Predictions of a model fitted to DFT for possibly hypothetical materials (not calculations)

ML-HSE run on olivine-type NaHoGeO4 (remark: 4f levels left out) finished: estimated band gap = 5.52 eV
ML-HSE run on tetragonal Sc5GaTe4 [I4/m] finished: estimated band gap = 0.00 eV
ML-DD-r2SCANH with spin-orbit coupling run on Ca4Zn3As2P42 [Pnma] finished: estimated band gap = 1.89 eV
ML-HSE run on MnAlO4 [I41md] finished: estimated band gap = 0.00 eV
ML-HSE run on triclinic Al7FeCl8O8 [P-1] finished: estimated band gap = 3.04 eV
ML-HSE run on K3Sn(HF2)F6 [C2/c] finished: estimated band gap = 7.75 eV
ML-HSE run on orthorhombic Ta24W7Fe [Fmmm] finished: estimated band gap = 0.00 eV
ML-G0W0 with spin-orbit coupling run on Ca2SiO4 [P4/mmm] finished: estimated band gap = 6.37 eV
ML-HSE run on hexagonal Rb2Li2HfTiSe6 [P6_3/mmc] finished: estimated band gap = 1.08 eV
ML-HSE run on hexagonal Pd6AuPt [P-6m2] finished: estimated band gap = 0.00 eV
ML-HSE run on RbK2Cu3Bi2 [R-3m] finished: estimated band gap = 1.53 eV
ML-DD-RSH-CAM with spin-orbit coupling run on monoclinic CsHICl [Pm] finished: estimated band gap = 6.74 eV
ML-HSE run on orthorhombic CaHf2WO8 [Cmmm] finished: estimated band gap = 3.82 eV
ML-HSE run on NaBaAlS3 [Pnma] finished: estimated band gap = 3.69 eV
ML-HSE run on C18H28ScN14O2Se2 [P-1] finished: estimated band gap = 2.93 eV
ML-HSE run on orthorhombic GdV2O6(IO3) [Pbcm] finished: estimated band gap = 3.91 eV
ML-G0W0@HSE06 with spin-orbit coupling run on monoclinic Al5GeHBr4O7 [C2/c] finished: estimated band gap = 6.39 eV
ML-HSE run on monoclinic Cr2V4O13 [P2_1/c] finished: estimated band gap = 3.32 eV
ML-HSE run on monoclinic Rb2NaTlI4 [P2/m] finished: estimated band gap = 4.00 eV
ML-HSE06+D3 run on rhombohedral RhPdMn3Ge5 [R3m] finished: estimated band gap = 0.00 eV
ML-HSE run on orthorhombic CaLa4ZnO8 [Ibca] finished: estimated band gap = 4.13 eV
ML-HSE run on triclinic C7H10CuN2O6 [P-1] finished: estimated band gap = 3.93 eV
ML-HSE06+D3 run on Au2In2Te3S [C2] finished: estimated band gap = 1.34 eV
ML-HSE run on Tm11S14 [C2/m] (remark: 4f levels left out) finished: estimated band gap = 0.00 eV